Estimated by a model fitted to DFT

baddeleyite (ZrO2), Ba_Zr-Li_Zr complex by surrogate hybrid DFT (HSE06) => pairing energy for Fermi level at the host's own trapped hole's level (positive = bound) 0.83 eV
rhombohedral LaAlO3 (space group #167), K_i-Mn_i complex by ML-predicted hybrid DFT (HSE06) (remark: shallow levels aren't counted) => (+4/+3) thermodynamic transition level above the valence band edge 1.66 eV
diamond-cubic Ge (space group #227), B_Ge-Sb_Ge complex by ML-hybrid DFT (HSE06) => pairing energy for (B_Ge-Sb_Ge) (q = 0) formed from B_Ge (q = -1) + Sb_Ge (q = +1) (positive = bound) 0.34 eV
HfO2 (space group Pca21), C on O's site next to Sn on Hf's site by ML-estimated hybrid DFT (HSE06) => pairing energy for (C_O-Sn_Hf) (q = +4) formed from C_O (q = +4) + Sn_Hf (q = 0) (positive = bound) 1.02 eV
beta-Ga2O3 (space group C2/m), As on Ga's site next to Cl on O's site by ML-estimated hybrid DFT (HSE06) (remark: shallow levels aren't counted) => (+3/+1) thermodynamic transition level above the valence band edge 2.27 eV
theta-Al2O3 (space group #12), B_Al-Sc_Al complex by ML-hybrid DFT (HSE06) (remark: shallow levels aren't counted) => (+1/0) thermodynamic transition level above the valence band edge 0.72 eV
rutile TiO2 (space group #136), diffusion of interstitial arsenic, charge state +3 by ML-estimated DFT (r2SCAN) => migration barrier 1.2 eV
zinc-blende CdTe, Ge_Cd-Ta_Cd complex by ML-predicted hybrid DFT (HSE06) => pairing energy for EF = Ev + Eg/2 (positive = bound) -0.06 eV
hexagonal La2O3 (space group P-3m1), B on La's site next to interstitial N by ML-hybrid DFT (HSE06) => pairing energy for neutral defects (positive = bound) 0.9 eV
garnet Y3Al5O12 (space group #230), diffusion of interstitial arsenic, charge state +5 by surrogate hybrid DFT (HSE06) => migration barrier 1.89 eV
alpha-quartz GeO2 (space group #152), Va_Ge-K_i complex by estimated hybrid DFT (HSE06) => pairing energy for (Va_Ge-K_i) (q = 0) formed from Va_Ge (q = -1) + K_i (q = +1) (positive = bound) 3.02 eV
C (space group Fd-3m), Al on C's site next to interstitial N by estimated hybrid DFT (HSE06) => pairing energy for (Al_C-N_i) (q = -1) formed from Al_C (q = -1) + N_i (q = 0) (positive = bound) 0.69 eV
rock-salt MgO, Al_Mg-Na_i complex by ML-hybrid DFT (HSE06) (remark: shallow levels aren't counted) => (+2/0) thermodynamic transition level above the valence band edge 6.33 eV
h-BN (space group P63/mmc), Ti on B's site next to interstitial Cr by ML-predicted hybrid DFT (HSE06) (remark: shallow levels aren't counted) => (+2/+1) thermodynamic transition level above the valence band edge 1.52 eV
ordered ferroelectric Hf0.5Zr0.5O2 (space group #7), diffusion of interstitial iron, charge state +1 by ML-DFT (r2SCAN) => migration barrier 1.92 eV
bixbyite In2O3 (space group Ia-3), S on O's site next to a vacancy of In by ML-estimated hybrid DFT (HSE06) (remark: shallow levels aren't counted) => (+5/+3) thermodynamic transition level below the conduction band edge 1.2 eV
diamond cubic Si, N_i-Ni_i complex by ML-hybrid DFT (HSE06) => pairing energy for neutral defects (positive = bound) 0.76 eV
orthorhombic YF3 (space group #62), vacancy-assisted diffusion of substitutional nitrogen on fluorine sites, charge state -3 by ML-DFT (r2SCAN) => migration barrier 1.81 eV
sphalerite (ZnS), Mo_Zn-Re_Zn complex by ML-predicted hybrid DFT (HSE06) (remark: shallow levels aren't counted) => (+3/+2) thermodynamic transition level above the valence band edge 0.53 eV
β-Si3N4, Hf_Si-Sc_Si complex by ML-estimated hybrid DFT (HSE06) (remark: shallow levels aren't counted) => (+1/0) thermodynamic transition level above the valence band edge 0.17 eV
wurtzite GaN (space group P63mc), Mg on Ga's site next to interstitial H by surrogate hybrid DFT (HSE06) => pairing energy for (Mg_Ga-H_i) (q = 0) formed from Mg_Ga (q = -1) + H_i (q = +1) (positive = bound) 1.12 eV
zinc-blende Si0.5Ge0.5, Sc_Ge-O_i complex, an ordered alloy by ML-predicted hybrid DFT (HSE06) => pairing energy for neutral defects (positive = bound) 0.53 eV
zinc-blende GaAs (space group #216), In_Ga-Si_Ga complex by ML-predicted hybrid DFT (HSE06) => pairing energy for (In_Ga-Si_Ga) (q = +1) formed from In_Ga (q = 0) + Si_Ga (q = +1) (positive = bound) 0.02 eV
tetragonal SrTiO3 (space group #140), B_Ti-Sn_Sr complex by ML-estimated hybrid DFT (HSE06) (remark: shallow levels aren't counted) => (+2/+1) thermodynamic transition level above the valence band edge 0.54 eV
4H-SiC, O_Si-Sc_Si complex by surrogate hybrid DFT (HSE06) => pairing energy for (O_Si-Sc_Si) (q = -2) formed from O_Si (q = -1) + Sc_Si (q = -1) (positive = bound) 0.8 eV
2H-WSe2 (space group P63/mmc), C on W's site next to P on Se's site by ML-estimated hybrid DFT (HSE06) (remark: shallow levels aren't counted) => (0/-1) thermodynamic transition level above the valence band edge 0.31 eV
alpha-quartz SiO2, Fe_Si-Na_i complex by ML-predicted hybrid DFT (HSE06) => pairing energy for (Fe_Si-Na_i) (q = 0) formed from Fe_Si (q = -1) + Na_i (q = +1) (positive = bound) 1.26 eV
w-AlN, C_Al-Sn_Al complex by estimated hybrid DFT (HSE06) (remark: shallow levels aren't counted) => (-3/-4) thermodynamic transition level above the valence band edge 5.23 eV
zinc-blende ZnTe (space group #216), diffusion of interstitial carbon, charge state +2 by ML-estimated hybrid DFT (HSE06) => migration barrier 0.83 eV
InGaZnO4 (space group #10), Ca_Zn-Ga_Zn complex, an ordered alloy by ML-estimated hybrid DFT (HSE06) => pairing energy for (Ca_Zn-Ga_Zn) (q = +1) formed from Ca_Zn (q = 0) + Ga_Zn (q = +1) (positive = bound) 0.06 eV
B3 AlAs, Ba_Al-N_As complex by ML-estimated hybrid DFT (HSE06) => pairing energy for neutral defects (positive = bound) 1.07 eV
cubic Y2O3 (space group #206), F_O-Te_O complex by ML-estimated hybrid DFT (HSE06) => pairing energy for (F_O-Te_O) (q = +3) formed from F_O (q = +1) + Te_O (q = +2) (positive = bound) -0.08 eV